To the reader: each result here is what a machine-learned model estimates the named functional would give, not a calculation or measurement. Some random noise has been added.

If you need the capture energy (drop in energy on adding one neutral interstitial to the neutral cluster) for a single sodium interstitial added to a cluster of three N substituted next to a vacancy in diamond-cubic Ge (No. 227), estimated hybrid DFT (HSE06) gives 3.6 eV.
If estimated hybrid DFT (HSE06) is used for the oxygen–cobalt complex (O_Si–Co_Ge) in zinc-blende Si0.5Ge0.5 (compositionally ordered alloy), the resulting pairing energy (neutral defects, > 0 is attractive) is about 1.9 eV.
As for the complex formed when one sulfur atom in an interstitial position joins the C4V complex in silicon-I (remark: all defects neutral), the binding energy of the added interstitial with estimated hybrid DFT (HSE06) comes out at 2.7 eV.
System: the dopant-decorated vacancy ZnMg3V in diamond cubic silicon (remark: all defects neutral); functional: estimated hybrid DFT (HSE06); overall binding energy: 6.55 eV.
In the case of Br on Si's site next to interstitial Ru in zinc-blende SiGe (F-43m, an ordered alloy), the binding energy (> 0 is attractive) for neutral defects from estimated hybrid DFT (HSE06) is 1.7 eV.
For gallium substituting for germanium next to cadmium substituting for silicon in zinc blende SiGe (compositionally ordered alloy), the binding energy Eb (neutral pair from neutral constituents, isolated defects minus complex) at the estimated hybrid DFT (HSE06) level of theory is 0.7 eV.
With exchange and correlation described by estimated hybrid DFT (HSE06), the cluster binding energy (isolated neutral vacancy and dopants minus the neutral cluster) for a cluster of four Bi substituted next to a vacancy in Si-I is about 7.05 eV.
For As on Si's site next to interstitial Cr in diamond cubic Si (Fd-3m), the estimated hybrid DFT (HSE06) pairing energy for neutral defects (positive if bound) is about 0.2 eV.
Entry for the complex formed when one vanadium atom in an interstitial position joins a cluster of four Sb substituted next to a vacancy in Ge: estimated hybrid DFT (HSE06) capture energy (drop in energy on adding one neutral interstitial to the neutral cluster) = 1.5 eV.
Note on the S_i-Vac_Ge associate in diamond-cubic germanium: Eb (neutral pair from neutral constituents, > 0 is attractive) with estimated hybrid DFT (HSE06) is 2.37 eV.
The estimated hybrid DFT (HSE06) number for the Eb (neutral pair from neutral constituents, isolated defects minus complex) of Br on Si's site next to interstitial Pd in diamond cubic Si (Fd-3m) is about 1.4 eV.
According to estimated hybrid DFT (HSE06), the overall binding energy for a cluster of two Be and two N substituted next to a vacancy in diamond cubic Si (remark: all defects neutral) equals about 7.60 eV.
Property: interstitial binding energy (relative to the existing neutral cluster and a distant neutral interstitial, positive if bound); system: an interstitial titanium atom trapped by a vacancy with one Sb on neighbouring lattice sites in diamond cubic elemental silicon; estimated hybrid DFT (HSE06) value: about 2.94 eV.
For the interstitial binding energy (relative to the existing neutral cluster and a distant neutral interstitial, positive if bound) for interstitial fluorine trapped by a monovacancy with two Sn substituted in its first shell in elemental silicon-I, the estimated hybrid DFT (HSE06) value is 2.0 eV.
Property: complex binding energy for neutral pair from neutral constituents (positive = bound); system: La on Ge's site next to interstitial Pd in diamond-cubic Ge (Fd-3m); estimated hybrid DFT (HSE06) value: 2.09 eV.
Here the interstitial binding energy (relative to the existing neutral cluster and a distant neutral interstitial, positive if bound) for the zinc interstitial held at the dopant-decorated vacancy Mg4V in diamond-cubic Ge (Fd-3m) is given by estimated hybrid DFT (HSE06) as about 2.97 eV.
Estimated hybrid DFT (HSE06) complex binding energy for neutral defects (energy released on pairing) for vanadium on Si's site next to interstitial H in diamond cubic Si (Fd-3m): 1.4 eV.
